# Approximate values from a learned model for materials that may not exist (not simulated directly)

Crystal & Space group & Theory & Result \\
\hline
SrUO4 (strontium monouranate) & Cmcm & ML-r2SCAN shifted to the HSE06 gap & ν_d 27.5 \\
Y3Mg3RhAuZn & P-6 & ML-r2SCAN & estimated band gap in the presence of spin-orbit coupling 0.00 eV \\
Mn3IrGe4 & R3 & ML-r2SCAN & mean atomic volume 14.9 Å³/atom \\
Zr2NbNi5B2 & P4_2/mmc & ML-r2SCAN & DOS at E_F 0.77 per eV per atom \\